Note: every value here is a machine-learned estimate of the named method's result; none was calculated or measured. Some random noise has been added.

With ML-predicted r²SCAN, the interfacial work of separation for CoAl(110) on MgO(001) with boron at 5.7 atoms per nm² between them (remark: not checked against measurements) is 1.4 J/m².
For a system consisting of an interface holding 4.6e14 atoms/cm² of boron between Ta(110) and baddeleyite-type HfO2(-111) (remark: this method failed a lab check: a work of adhesion's change between two substrates), the ML-predicted r2SCAN+rVV10 work of separation after relaxation is about 2.0 J/m².
ML-predicted r²SCAN predicts the separation energy per unit area (after relaxation, impurity kept on the side that minimizes the energy) for Ca(111) bonded to Al-terminated Ti2AlC(0001) with an amount of boron equivalent to 1.00 ML in between (remark: not checked against measurements) to be 1.5 J/m².
For reference, the ML-predicted r²SCAN relaxed work of separation (impurity left on the energetically preferred surface) for the Pb(001)/TiO2-terminated SrTiO3(001) boundary decorated with chlorine at a coverage of 0.89 ML (remark: not checked against measurements) is about 0.6 J/m².
